Machine-learning estimates, not calculations

Calculations on Si occupying one Zr site immediately neighbouring an extra O atom between lattice sites in Hf0.5Zr0.5O2 in hafnia's polar orthorhombic form, with Hf and Zr in alternate (001) planes with estimated HSE06 (remark: shallow levels aren't counted) yield a 0/-2 level below the conduction band minimum of 3.26 eV.

With ML-predicted HSE06, we obtain for a complex of a Mn_Ti substitution and a V_Sr vacancy in tetragonal SrTiO3 (remark: shallow levels aren't counted) a ε(+1/-1) measured down from the conduction band edge of 2.69 eV.

Calculations on Cl on Si's site next to P on C's site in 4H-SiC with ML-predicted HSE06 (remark: shallow levels aren't counted) yield a transition level below conduction band (+3/+2) of 2.75 eV.

Calculations on Zn on the Si sublattice as a nearest neighbour of one Zr atom in place of a host Si atom in quartz (SiO2) (P3221) with estimated HSE06 (remark: shallow levels aren't counted) yield a depth of the 0/-1 level below the CBM of 5.43 eV.

With surrogate HSE06, we obtain for a complex of substitutional C on the Hf site and the Ni interstitial at nearest-neighbour separation in monoclinic HfO2 (remark: shallow levels aren't counted) a +4/+3 thermodynamic level below the CBM of 5.52 eV.

With surrogate HSE06, we obtain for the 1NN complex of the Re-on-Ga substitution with Ga substituting for As in zinc-blende GaAs (remark: shallow levels aren't counted) a transition level below conduction band (0/-1) of 0.33 eV.